Properties predicted by machine learning for materials that may not exist (not simulated directly):

ML-DFT-r2SCAN run on MnO6PuRb(0001) slab in No. 149 finished: ionization potential = 4.1 eV
ML-r2SCAN+rVV10 run on PdO2 in Cmce, (112) surface finished: ionization potential = 6.9 eV